Estimates, from a fitted model

ML-estimated band gap [eV]
MoSe1.6Te0.4 1.44
BaFe1.79Te0.4Se2.6 0.24
C<sub>9.95</sub>Zn<sub>0.05</sub>H<sub>8</sub> 3.66
Al<sub>0.4</sub>Ga<sub>0.6</sub>PO<sub>4</sub> 7.24
Na<sub>2</sub>ZnS<sub>2</sub> 3.56
CsMg0.9Cu0.1Cl3 4.31
K<sub>1.25</sub>Bi<sub>7.25</sub>Pb<sub>3.5</sub>S<sub>0.81</sub>Se<sub>14.19</sub> 0.48
Ag<sub>2</sub>BaSnO<sub>4</sub> 2.10